Estimates for ideal, clean interfaces

compound	functional	remark	result
cobalt(0001)–divanadium carbide (110) interface	ML-r²SCAN+rVV10	this method has passed no lab check, and failed one on pairs that react	work of interfacial separation per unit area 4.15 J/m²
C2/m Nb6C5(11-1) on Cmcm CaSO4(001)	ML-r²SCAN+rVV10	this method failed a lab check: work of separation	interface separation energy 0.82 J/m²
tetragonal iron palladium (101) covered by orthorhombic platinum silicide (100)	ML-r²SCAN+rVV10	-	interface separation energy 3.24 J/m²
rhombohedral boron subarsenide (01-12) covered by tetragonal titanium hydride (101)	ML-r²SCAN+rVV10	this method failed a lab check: work of separation	interface separation energy 2.83 J/m²
P63/mmc Tm(10-11) on Fm-3m VN(100)	ML-r²SCAN+rVV10	-	interface separation energy 2.91 J/m²
orthorhombic indium(I) iodide (001) covered by orthorhombic ScAlN2(010) [wurtzite (10-10)]	ML-r²SCAN+rVV10	-	interface separation energy 1.19 J/m²
antifluorite potassium sulfide (111) covered by rhombohedral Pt2Te3(0001)	ML-r²SCAN+rVV10	this method failed a lab check: work of separation	interface separation energy 0.25 J/m²
P63/mmc Dy(0001) on R-3m Sr3V2O8(0001)	ML-r²SCAN+rVV10	this method failed a lab check: work of separation	interface separation energy 1.3 J/m²
hexagonal gallium nitride (10-10) covered by wurtzite-stannite Cu2MgSiSe4(110)	ML-r²SCAN+rVV10	-	interface separation energy 0.78 J/m²
trigonal SrMg2Bi2(0001) covered by AlB2-type yttrium disilicide (10-10)	ML-r²SCAN+rVV10	this method failed a lab check: work of separation	interface separation energy 0.77 J/m²
trigonal gallium arsenate (0001) covered by cubic TaIr3(111)	ML-r²SCAN+rVV10	this method failed a lab check: work of separation	interface separation energy 2.16 J/m²
tetragonal Mn2Au(110) covered by hexagonal scandium monotelluride (10-10)	ML-r²SCAN+rVV10	-	interface separation energy 0.92 J/m²
Fm-3m ThGe(100) on Immm Ti3B4(001)	ML-r²SCAN+rVV10	-	interface separation energy 2.14 J/m²
rock-salt sodium hydride (100) covered by orthorhombic tin sesquisulfide (001)	ML-r²SCAN+rVV10	-	interface separation energy 0.27 J/m²
R-3m Bi(01-12) on Pnma PtSi(101)	ML-r²SCAN+rVV10	-	interface separation energy 1.45 J/m²
orthorhombic bismuth metasilicate (100) covered by tetragonal Ir3Si(001)	ML-r²SCAN+rVV10	this method failed a lab check: work of separation	interface separation energy 2.95 J/m²
P3121 Te(10-10) on Fm-3m RbF(100)	ML-r²SCAN+rVV10	-	interface separation energy 0.2 J/m²
rhombohedral cesium oxide (0001) covered by tetragonal lead tetrafluoride (001)	ML-r²SCAN+rVV10	-	interface separation energy 1.4 J/m²
rhombohedral RbNdS2(0001) covered by hexagonal terbium(0001)	ML-r²SCAN+rVV10	this method failed a lab check: work of separation	interface separation energy 0.03 J/m²
Nb(110) on TaN-ended Ta2N(10−11) (ε-Fe2N structure)	ML-r²SCAN+rVV10	this method has passed no lab check, and failed one on pairs that react	work of interfacial separation per unit area 3.52 J/m²
hexagonal molybdenum mononitride (11-20) covered by trigonal silicon ditelluride (0001)	ML-r²SCAN+rVV10	-	interface separation energy 1.62 J/m²
cubic LaPt2(110) covered by B2 TiRe(110)	ML-r²SCAN+rVV10	-	interface separation energy 3.93 J/m²
marcasite-type copper diselenide (010) covered by trigonal tantalum hemicarbide (0001)	ML-r²SCAN+rVV10	-	interface separation energy 3.62 J/m²
orthorhombic lanthanum yttrium oxide (100) covered by tetragonal zinc tin arsenide (110)	ML-r²SCAN+rVV10	-	interface separation energy 1.28 J/m²
cubic YZn(111) covered by WC-type zirconium monotelluride (11-20)	ML-r²SCAN+rVV10	-	interface separation energy 1.86 J/m²
cubic iridium(111) covered by monoclinic Pd5B2(100)	ML-r²SCAN+rVV10	-	interface separation energy 3.93 J/m²
perovskite Ti3AlC(100) covered by orthorhombic LaRh(010)	ML-r²SCAN+rVV10	-	interface separation energy 2.81 J/m²
P4/mbm Hf3Si2(111) on R-3m KLuS2(10-11)	ML-r²SCAN+rVV10	this method failed a lab check: work of separation	interface separation energy 1.08 J/m²
hexagonal Ta4AlC3(0001) covered by rutile ruthenium dioxide (101)	ML-r²SCAN+rVV10	-	interface separation energy 4.91 J/m²
cubic gallium phosphide (110) covered by orthorhombic perovskite sodium magnesium fluoride (010)	ML-r²SCAN+rVV10	-	interface separation energy 0.38 J/m²
tetragonal PZT 50/50 (100) [perovskite (110)] covered by bcc chromium(110)	ML-r²SCAN+rVV10	this method failed a lab check: work of separation	interface separation energy 2.54 J/m²
half-Heusler lithium zinc phosphide (110) covered by fcc aluminum(110)	ML-r²SCAN+rVV10	this method failed a lab check: work of separation	interface separation energy 1.08 J/m²